Machine-learning estimates for possibly hypothetical materials:

N-terminated diamond(111) covered by ZrCr2 by ML-DFT (r2SCAN) => interface energy E_int 1.55 J/m2
orthorhombic B4LaMn [Pbam], (2 0 1) surface by ML-r2SCAN+rVV10 => E_surf 2.08 J/m2
ZnGeN2 [I-42d], (110) surface by ML-DFT (r2SCAN) => valence band maximum below the vacuum level 6.03 eV
AgNb0.75Sb0.25O3/BiAl0.25Sc0.75O3 on SrTiO3(001) by an ML model of a dielectric-dependent hybrid + SOC (remark: this method failed a lab check) => valence band offset (first layer relative to the second layer) -0.27 eV
tetragonal barium ditelluride [I4/mcm], Br replacing Te (Br(Te)) by ML-r2SCAN+rVV10 with HSE06 band edges (remark: further charges may be stable) => E(0/−1) - E_VBM 0.28 eV
cubic praseodymium stannate [Fd-3m], (1 1 1) surface, from the bulk band edges by ML-DFT (r2SCAN) (remark: 4f levels left out) => valence band maximum below the vacuum level 6.34 eV
triclinic As3LiO6 [P1] by ML-r2SCAN+U => hole effective mass mh* 2.86 m_0
C7H12ClO6P [P-1] by ML-r2SCAN+rVV10 => hole effective mass mh* 11.4 m_0